Estimates, from a fitted model

# ML-estimated lattice constant a [Å]; ML-estimated thermal conductivity [W/(m K)]
rhombohedral TiW₄ (space group R3̄m, No. 166) 4.107, 68
cubic Ba₃Ir₄Sn₁₃ (space group Pm3̄n, No. 223) 9.42, 4.87
cubic Ni₄Sb₁₂Sr (space group Im3̄, No. 204) 9.74, 9.5
hexagonal B₂MnZr₃ (space group P6₃/mmc, No. 194) 5.437, 14.3
tetragonal Cd₂Sn (space group P4/nmm, No. 129) 6.36, 42.5
cubic BrLi₆PS₅ (space group F4̄3m, No. 216) 9.52, 1.53
ScRhIn5 (space group P4/mmm) 4.472, 48.8
rhombohedral Ba₃MnO₆Rh (space group R3̄c, No. 167) 10.85, 1.39
rhombohedral KSmTe₂ (space group R3̄m, No. 166) 4.538, 1.81
hexagonal Eu₂Mn₆O₁₇Ti₄ (space group P6₃/mmc, No. 194) 5.353, 2.45
Ag2Eu2Ti3O10 (space group I4/mmm) 4.732, 2.49
NdTlNi (space group P-62m) 7.52, 8.0
PrCu9Sn4 (space group I4/mcm) 8.37, 29.6
rhombohedral Li₃Al₁.₆Si₀.₄ (space group R3̄m, No. 166) 6.084, 28.5
SrFe2Si2 (space group I4/mmm) 4.007, 4.69
cubic GdRh₃C₀.₀₆O₀.₉₄ (space group Pm3̄m, No. 221) 4.299, 9.8